1. VBO4 (I-4): ML-r2SCAN meta-GGA CBM effective mass 4 m_e
2. Rb2Sn2Ge2O7 (P63/mcm): ML-r2SCAN meta-GGA CBM effective mass 0.6 m_e